Properties predicted by machine learning for real and hypothetical materials (not first-principles results).

Pd host with Sr solute at T = 750 K
functional: ML-DFT (r2SCAN)
Gibbs free energy of grain boundary segregation: -1.02 eV

(0001)-oriented As2Ca3O8 surface (R-3c)
functional: ML-DFT (r2SCAN)
surface energy σ: 0.78 J m⁻²

Rh2P on CdSe(000-1)
functional: ML-DFT (r2SCAN)
interfacial energy: 1.09 J m⁻²

Sb (R-3m), dilute Ni impurity
functional: ML-r2SCAN+rVV10
dissolution energy from the elemental solute: 0.98 eV